ML estimates for materials that may not exist (not simulated directly):

ML-DFT-r2SCAN run on AgPd/a-Al2O3 (remark: a learned potential made the glass; this method failed a lab check) finished: effective workfunction Φ_eff = 4.52 eV
ML-DFT-HSE06 run on MgCd4Te5 (space group I-4m2), Sn on Cd's site (remark: further charges may be stable) finished: (+/0) charge transition level above the VBM = 1.00 eV
ML-DFT-r2SCAN run on Al3Ni5(0001) surface (space group P6_3/mcm) finished: work function φ = 4.46 eV
ML-r²SCAN+rVV10 run on P213 PtAl(111) on F-43m CdTe(110) (remark: this method failed a lab check) finished: ideal work of separation (W_sep) = 1.45 J m-2